Machine-learning estimates, not calculations

HfO2 (space group Pca21), complex of Mn on the Hf site and Ta replacing a Hf atom
functional: ML-HSE06
binding energy (positive if they attract) (between neutral defects): 2.83 eV

sapphire (Al2O3), C occupying one O site paired with the O_Al substitutional defect at nearest-neighbour distance
functional: ML-predicted HSE06
remark: shallow levels aren't counted
position of the -1/-2 level above the VBM: 4.84 eV

InGaZnO4 (space group P2/m), nearest-neighbor pair of lithium at a zinc site and iron on the indium site, an ordered alloy
functional: ML-HSE06
charge-conserving binding energy for Fe_In(0) + Li_Zn(-1) → Fe_In–Li_Zn(-1): 0.01 eV

HfSiO4 (space group I41/amd), B_Si-C_O complex
functional: ML-predicted HSE06
binding energy (positive if they attract) (between neutral defects): 3.42 eV

Hf0.5Zr0.5O2 in hafnia's polar orthorhombic form, with Hf and Zr in alternate (001) planes, Ca_Zr substitution paired with magnesium replacing a zirconium atom
functional: ML-estimated HSE06
reaction energy gain for Ca_Zr(0) + Mg_Zr(-2) → Ca_Zr–Mg_Zr(-2): 0.86 eV

quartz (SiO2) (space group P3221), Ca on Si's site next to Ga on O's site
functional: ML-HSE06
energy gain upon Ca_Si(0) + Ga_O(+1) → Ca_Si–Ga_O(+1): 6.82 eV

wurtzite ZnO, Li at an interstitial site in the first coordination shell of an extra H atom between lattice sites
functional: estimated HSE06
remark: shallow levels aren't counted
+2/0 ionization level above the VBM: 2.52 eV

silicon, extra Cu atom between lattice sites directly beside an interstitial N atom
functional: ML-predicted HSE06
pair binding energy (Cu_i(+1) + N_i(-1) → Cu_i–N_i(0)): 1.48 eV

zinc-blende GaAs, substitutional Nb on the Ga sublattice paired with interstitial F
functional: estimated HSE06
stabilization energy of the pair in Nb_Ga(+2) + F_i(-1) → Nb_Ga–F_i(+1): 0.89 eV

4H-SiC, Mg on Si's site next to Si on C's site
functional: estimated HSE06
remark: shallow levels aren't counted
transition level above valence band (-1/-2): 2.17 eV

bixbyite In2O3 (space group Ia-3), H_i interstitial beside a Mo_In substitution
functional: estimated HSE06
remark: shallow levels aren't counted
ε(+3/+2) − E_V: 1.98 eV

tetragonal ZrO2, -3 state of Ta_Zr–V_Zr pair
functional: ML-predicted r2SCAN
migration energy: 3.45 eV

C (space group Fd-3m), nearest-neighbor pair of a Sc atom occupying a C site and a Be atom occupying a C site
functional: ML-predicted HSE06
remark: shallow levels aren't counted
(+1/0) level measured from the valence band maximum: 0.75 eV

rutile GeO2 (space group P42/mnm), interstitial N immediately neighbouring an extra Fe atom between lattice sites
functional: estimated HSE06
binding energy (positive if they attract) (between neutral defects): 2.37 eV

β-Ga2O3, complex of a Hf atom occupying a Ga site and Hf at a Ga site
functional: estimated HSE06
binding energy (positive if they attract) (Fermi level at the conduction band's bottom): -0.32 eV

wurtzite BeO, oxygen vacancy beside strontium on the beryllium site
functional: estimated HSE06
complex binding energy for total charge -4: 3.22 eV